Output of a DFT surrogate for real and hypothetical materials (not calculations):

* amorphous SiO2–Al2O3–SrO (79.8 mol% SiO2, 12.4 mol% Al2O3, 7.9 mol% SrO): ML-r2SCAN (remark: a learned potential made the glass) per-atom formation energy -3.0 eV/atom
* amorphous Si0.62Sc0.38ON0.54: ML-r2SCAN (remark: a learned potential made the glass) per-atom formation energy -2.5 eV/atom
* amorphous Si0.5Al0.26Y0.24O1.01N0.5: ML-r2SCAN (remark: a learned potential made the glass) per-atom formation energy -2.5 eV/atom
* amorphous Ge15Si8Te53S24 (at.%): ML-r2SCAN+D3 (remark: a learned potential made the glass) per-atom formation energy -0.1 eV/atom
* amorphous Si0.46Sr0.35Ta0.19O1.36N0.26: ML-r2SCAN (remark: a learned potential made the glass) per-atom formation energy -2.8 eV/atom
* amorphous Si0.57Al0.43O0.91N0.58: ML-r2SCAN (remark: a learned potential made the glass) per-atom formation energy -2.2 eV/atom
* amorphous Al2O3–La2O3–SiO2 (57.3 mol% Al2O3, 24.5 mol% La2O3, 18.2 mol% SiO2): ML-r2SCAN (remark: a learned potential made the glass) per-atom formation energy -3.3 eV/atom
* amorphous Al2O3–MgO–La2O3–SiO2 (50 mol% Al2O3, 28.6 mol% MgO, 8.7 mol% La2O3, 12.7 mol% SiO2): ML-r2SCAN (remark: a learned potential made the glass) per-atom formation energy -3.2 eV/atom